Calculated results with some random noise added

| crystal | case | theory | transition level above valence band (-1/-3) [eV] |
|---|---|---|---|
| ferroelectric orthorhombic HfO2 | C on O's site next to Ta on Hf's site | approximate HSE06 | 5.33 |